Machine-learning estimates, not calculations

Task: estimate the surrogate HSE06 result for the Mo_Hf substitutional defect in the first coordination shell of substitutional Be on the Hf site in HfO2 (Pca21).
Answer: binding energy of the neutral pair 4.44 eV

Q: What does ML-HSE06 give for a complex of Mg at a Ga site and interstitial K in wurtzite GaN (P63mc)?
A: The binding energy (positive if they attract) (Mg_Ga(-1) + K_i(+1) → Mg_Ga–K_i(0)) is 0.67 eV.

Q: What does surrogate HSE06 give for Ge on C's site next to interstitial O in 4H-SiC?
A: The binding energy (positive if they attract) (Ge_C(0) + O_i(-2) → Ge_C–O_i(-2)) is 0.09 eV.

Q: What does ML-estimated HSE06 give for the C_N-Sr_B complex in h-BN (P63/mmc)?
A: The binding energy (positive if they attract) (C_N(+1) + Sr_B(+1) + h⁺ → C_N–Sr_B(+3)) is 2.37 eV.